GaAs1−xSbx (x = 0.6875)/In0.75Ga0.25As0.3125P0.6875 heterojunction, (001) orientation, at the in-plane lattice constant of GaSb
functional: ML-HSE06 with spin–orbit coupling
predicted first layer's gap: 0.329 eV

InxGa1−xN (x = 0.1875)/AlxGa1−xN (x = 0.9375) heterojunction, (0001) orientation, at the in-plane lattice constant of GaN
functional: ML-HSE06 with spin–orbit coupling
predicted first layer's gap: 2.44 eV

AlSb/AlAs1−xSbx (x = 0.5625) heterojunction, (001) orientation, at the in-plane lattice constant of InP
functional: ML-HSE06 with spin–orbit coupling
predicted first layer's gap: 1.08 eV

GaP1−xSbx (x = 0.5)/In0.1875Al0.3125Ga0.5As0.8125Sb0.1875 heterojunction, (110) orientation, at the in-plane lattice constant of GaAs
functional: ML-HSE06 with spin–orbit coupling
predicted first layer's gap: 1.05 eV

In0.625Al0.0625Ga0.3125As0.8125Sb0.1875/AlAs1−xSbx (x = 0.4375) heterojunction, (001) orientation, at the in-plane lattice constant of InP
functional: ML-HSE06 with spin–orbit coupling
predicted first layer's gap: 0.393 eV

InxGa1−xAs (x = 0.875)/In0.25Al0.6875Ga0.0625As heterojunction, (001) orientation, at the in-plane lattice constant of AlAs0.375Sb0.625
functional: ML-HSE06 with spin–orbit coupling
predicted first layer's gap: 0.340 eV

Al0.8125Ga0.1875Sb/AlAs on InAs0.9375Sb0.0625(110)
functional: ML-HSE06 with spin–orbit coupling
predicted first layer's gap: 1.25 eV

AlxGa1−xAs (x = 0.5625)/GaSb heterojunction, (110) orientation, at the in-plane lattice constant of InAs
functional: ML-HSE06 with spin–orbit coupling
predicted first layer's gap: 0.61 eV